Machine-learning estimates, not calculations

With surrogate r2SCAN+rVV10, we obtain for SrTiO3(110) grown on SnTe(110) a separation work of 0.44 J m⁻².